Machine-learning estimates, not calculations

C2/m Nb2Se(100)/Fm-3m Co(111) | surrogate r²SCAN+rVV10 | work per unit area to separate the interface into two free surfaces: 2.94 J m⁻²
P63/mmc Nb2GaC(0001) on R-3m KErS2(0001) | surrogate r²SCAN+rVV10 (remark: this method failed a lab check: work of separation) | work per unit area to separate the interface into two free surfaces: 0.49 J m⁻²
Fm-3m LaN(100) on I4/mmm Sr3Ti2O7(001) | surrogate r²SCAN+rVV10 | work per unit area to separate the interface into two free surfaces: 1.82 J m⁻²
I4/m Nb5Te4(100) on P-3m1 SiTe2(10-10) | surrogate r²SCAN+rVV10 | work per unit area to separate the interface into two free surfaces: 0.74 J m⁻²
P6_3/mmc InGaO3(11-20)/F-43m AlAs(110) | surrogate r²SCAN+rVV10 | work per unit area to separate the interface into two free surfaces: 1.66 J m⁻²
P6_3/mmc Co(0001)/Fm-3m GeTe(111) | surrogate r²SCAN+rVV10 (remark: this method failed a lab check: work of separation) | work per unit area to separate the interface into two free surfaces: 1.43 J m⁻²
C-ended ζ-Fe2N-structured W2C(110) covered by Pd(001) | surrogate r²SCAN+rVV10 (remark: this method has passed no lab check, and failed one on pairs that react) | reversible work per unit area to separate the interface into two free surfaces: 3.62 J m⁻²
Pmmn Cu3Al(001) on P4/nmm PrOCl(001) | surrogate r²SCAN+rVV10 (remark: this method failed a lab check: work of separation) | work per unit area to separate the interface into two free surfaces: 0.46 J m⁻²
Cmcm ZrSi(001)/R-3c IrF3(10-11) | surrogate r²SCAN+rVV10 (remark: this method failed a lab check: work of separation) | work per unit area to separate the interface into two free surfaces: 3.9 J m⁻²
Pm-3m CuAu3(100)/P6_3/mcm Hf5Ge3(0001) | surrogate r²SCAN+rVV10 | work per unit area to separate the interface into two free surfaces: 3.96 J m⁻²
SiC(10−10) (4H type) covered by Zr(0001) | surrogate r²SCAN+rVV10 (remark: this method failed its lab check) | reversible work per unit area to separate the interface into two free surfaces: 4.24 J m⁻²
I4/m Ba2CaWO6(110)/I-42d AgGaS2(101) | surrogate r²SCAN+rVV10 | work per unit area to separate the interface into two free surfaces: 1.08 J m⁻²